# Approximate values from a learned model for possibly hypothetical materials (not calculations)

Q: What does ML-DFT-r2SCAN give for a LaSn3 contact on AlN(10-10)?
A: The interfacial energy is 1.34 J m⁻².

Q: What does ML-DFT-r2SCAN give for a Pt3In contact on GaP(110)?
A: The interfacial energy is 0.21 J m⁻².

Task: estimate the ML-DFT-r2SCAN result for a Re contact on 3C-SiC(100).
Answer: interfacial energy 2.19 J m⁻²

Q: What does ML-DFT-r2SCAN give for a TaV2 contact on BP(110)?
A: The interfacial energy is 0.63 J m⁻².

Task: estimate the ML-DFT-r2SCAN result for a Ti2Ga3 contact on AlN(10-10).
Answer: interfacial energy 2.04 J m⁻²

Task: estimate the ML-DFT-r2SCAN result for a VZn3 contact on AlN(0001).
Answer: interfacial energy 1.79 J m⁻²

Task: estimate the ML-DFT-r2SCAN result for a NiP contact on CdTe(001).
Answer: interfacial energy 1.11 J m⁻²

Task: estimate the ML-DFT-r2SCAN result for a VRh3 contact on Ga2AsSb(001).
Answer: interfacial energy 0.36 J m⁻²

Q: What does ML-DFT-r2SCAN give for an YPt2 contact on InAlAs2(110)?
A: The interfacial energy is 0.38 J m⁻².

Q: What does ML-DFT-r2SCAN give for a Mo2N contact on c-BN(110)?
A: The interfacial energy is 3.56 J m⁻².

Task: estimate the ML-DFT-r2SCAN result for a TiRe contact on diamond(100).
Answer: interfacial energy 3.32 J m⁻²

Task: estimate the ML-DFT-r2SCAN result for a PtSi contact on c-BN(110).
Answer: interfacial energy 3.52 J m⁻²